| Crystal | Functional | Remark | Young's modulus [GPa] |
|---|---|---|---|
| amorphous Zn51Sn38Al11 oxide | ML-r2SCAN+rVV10 | a learned potential made the glass | 116 |
| Hf0.6Sc0.3Al0.1O0.72N0.72 glass | ML-r2SCAN+rVV10 | a learned potential made the glass | 158 |
| (Bi2O3)0.535(GeO2)0.425(Nb2O5)0.039 glass | ML-r2SCAN+rVV10 | a learned potential made the glass | 50 |
| Ag14S86 glass (at.%) | ML-r2SCAN+rVV10 | a learned potential made the glass | 18 |
| amorphous Ge59In41 oxide | ML-r2SCAN+rVV10 | a learned potential made the glass | 84 |
| B60C27N13 glass (at.%, ρ = 1.921 g/cm³) | ML-r2SCAN+rVV10 | a learned potential made the glass | 193 |
| amorphous Ni46Nb38Si16 | ML-DFT-r2SCAN | a learned potential made the glass; the modulus is about 15% above a fully relaxed glass's | 154 |
| non-crystalline Sc78Ca22 (at.%) | ML-DFT-r2SCAN | a learned potential made the glass; the modulus is about 15% above a fully relaxed glass's | 35 |
| amorphous Ca59Hf41 oxynitride with 50% N | ML-r2SCAN+rVV10 | a learned potential made the glass | 91 |
| Hf0.53Sc0.47O1.18N0.39 glass | ML-r2SCAN+rVV10 | a learned potential made the glass | 151 |
| Ge41Sb20Se39 glass (at.%) | ML-r2SCAN+rVV10 | a learned potential made the glass | 33 |
| Si0.88Ga0.12O0.35N1.06 glass | ML-r2SCAN+rVV10 | a learned potential made the glass | 205 |
| Ta0.78Al0.22O0.43N1.23 glass | ML-r2SCAN+rVV10 | a learned potential made the glass | 160 |
| (HfO2)0.59(TiO2)0.33(WO3)0.08 glass | ML-r2SCAN+rVV10 | a learned potential made the glass | 127 |
| amorphous Fe55B22Si23 | ML-DFT-r2SCAN | a learned potential made the glass; the modulus is about 15% above a fully relaxed glass's | 194 |
| (La2O3)0.6(TiO2)0.256(HfO2)0.144 glass | ML-r2SCAN+rVV10 | a learned potential made the glass | 88 |